Compound & Space group & Case & Method & Remark & Result \\
\hline
Be5Zn7AsP7 & Aem2 & (100) surface, from the bulk band edges & ML-r2SCAN+rVV10 & - & IP 4.94 eV \\
ZrSi contact on AlN(0001) & - & - & ML-r²SCAN & - & interface energy per unit area 2.27 J/m² \\
amorphous SrO-TiO₂-Ta₂O₅ (molar ratio 76.7:19.7:3.6) & - & - & ML-r²SCAN & a learned potential made the glass & static dielectric constant 14.5 \\
Rb4ThMo4O16 & C2/c & As on O's site, in the growth that favours it most & ML-r2SCAN with HSE06 band edges & further charges may be stable & formation energy (EF = Eg/2) 2.82 eV \\